# Surrogate-model predictions for known or invented materials (not calculations)

We ran ML-r2SCAN on NaLa2CuGa2Ta2O12 (P42/n) (remark: without LO-TO splitting) and found that its top optical phonon is 801 cm-1.
When N3 Sc4 Si1 (P6₃/mmc) is calculated with ML-r2SCAN (remark: without LO-TO splitting), the top optical phonon is 601 cm-1.
We ran ML-r2SCAN+rVV10 on B2 Mo1 O12 Pb6 (Cmcm) (remark: without LO-TO splitting) and found that its top optical phonon is 1327 cm-1.
We ran ML-r2SCAN+rVV10 on Fe1 Sc1 Se3 (Cmc2₁) (remark: without LO-TO splitting) and found that its top optical phonon is 295 cm-1.
When Na2HgTeS (P3m1) is calculated with ML-r2SCAN+rVV10 (remark: without LO-TO splitting), the top optical phonon is 260 cm-1.
We ran ML-r2SCAN+rVV10 on C12H22CdO14 (C2) (remark: without LO-TO splitting) and found that its top optical phonon is 3529 cm-1.
We ran ML-r2SCAN on K3RhF6 (C2/m) (remark: without LO-TO splitting) and found that its top optical phonon is 529 cm-1.
We ran ML-r2SCAN on BiZn2VO6 (Pnma) (remark: without LO-TO splitting) and found that its top optical phonon is 932 cm-1.
When Al1 Bi1 Sn2 (P4₁22) is calculated with ML-r2SCAN+rVV10 (remark: without LO-TO splitting), the top optical phonon is 257 cm-1.
When LiAl(SeO4)2 (C2) is calculated with ML-r2SCAN (remark: without LO-TO splitting), the top optical phonon is 1002 cm-1.
When Ba2 O6 Sc1 Ta1 (P2₁/c) is calculated with ML-r2SCAN (remark: without LO-TO splitting), the top optical phonon is 826 cm-1.
We ran ML-r2SCAN+U on F3 Nb1 S1 (P2₁/c) (remark: without LO-TO splitting) and found that its top optical phonon is 680 cm-1.